Estimates for ideal, clean interfaces

* NiAl(110)/PdSi(011): ML-r²SCAN+rVV10 (remark: this method has passed no lab check, and failed one on pairs that react) work of separation W_sep 2.49 J m⁻²
* hexagonal Ta3AlC2(0001)/cubic PdAs2(111) junction: ML-r²SCAN+rVV10 work of separation W_sep 3.77 J m⁻²
* Li(110) on BiOCl(001) (matlockite structure): ML-r²SCAN+rVV10 (remark: this method failed a lab check: a work of adhesion's change between two substrates) work of separation W_sep 0.92 J m⁻²
* tetragonal RuIn3(101)/orthorhombic BaZnF4(010) junction: ML-r²SCAN+rVV10 work of separation W_sep 0.45 J m⁻²